Machine-learning estimates, not calculations

Task: estimate the ML-predicted DFT-HSE06 result for the I-C pair (I_O–C_O) in quartz (SiO2) in P3221.
Answer: association energy for n-type limit, E_F = E_c (isolated defects minus complex) 1.66 eV

Task: estimate the ML-DFT-HSE06 result for C on O's site next to interstitial N in rutile GeO2 in P42/mnm.
Answer: association energy for C_O⁺⁴ + N_i⁺¹ → (C_O-N_i)⁺⁵ (isolated defects minus complex) 2.31 eV

Q: What does ML-estimated DFT-HSE06 give for W migration by the interstitial mechanism in LiTaO3 in R3c (rhombohedral, charge +2)?
A: The migration barrier is 2.06 eV.

Q: What does surrogate DFT-HSE06 give for Si on O's site next to interstitial Cr in monoclinic HfO2 in P21/c (remark: shallow levels aren't counted)?
A: The (−1/0) level relative to the valence band maximum is 3.72 eV.

Q: What does surrogate DFT-HSE06 give for the Cr-Y pair (Cr_i–Y_Zr) in baddeleyite (ZrO2)?
A: The association energy for Y_Zr⁻¹ + Cr_i⁺¹ → (Y_Zr-Cr_i)⁰ (isolated defects minus complex) is 0.4 eV.

Q: What does ML-predicted DFT-HSE06 give for Hf migration by the vacancy mechanism in SiC in F-43m (3C, on Si's site, paired with a vacancy of Si, charge -2)?
A: The migration barrier is 4.06 eV.

Q: What does ML-estimated DFT-HSE06 give for the Na-Lu pair (Na_i–Lu_Mg) in rock-salt MgO?
A: The association energy for Lu_Mg⁰ + Na_i⁺¹ → (Lu_Mg-Na_i)⁺¹ (isolated defects minus complex) is 0.08 eV.

Q: What does ML-estimated DFT-r2SCAN give for migration of the F interstitial in WS2 (tungsten sulfide) in P63/mmc (bulk 2H, charge state +1)?
A: The migration barrier is 1.26 eV.

Q: What does ML-DFT-HSE06 give for the F-As pair (F_i–As_Ga) in zinc-blende GaP (remark: shallow levels aren't counted)?
A: The (−1/0) level relative to the valence band maximum is 1.52 eV.

Q: What does surrogate DFT-HSE06 give for the vacancy-Ba pair (V_O–Ba_Ti) in rutile TiO2 (remark: shallow levels aren't counted)?
A: The (0/+2) level relative to the valence band maximum is 0.98 eV.

Task: estimate the ML-DFT-HSE06 result for B on In's site next to interstitial F in bixbyite In2O3 in Ia-3.
Answer: association energy for Fermi level at the host's own trapped hole's level (isolated defects minus complex) 0.72 eV

Task: estimate the ML-estimated DFT-HSE06 result for the Fe-Be pair (Fe_Al–Be_Al) in sapphire (Al2O3) (remark: shallow levels aren't counted).
Answer: (+2/+3) level relative to the valence band maximum 0.04 eV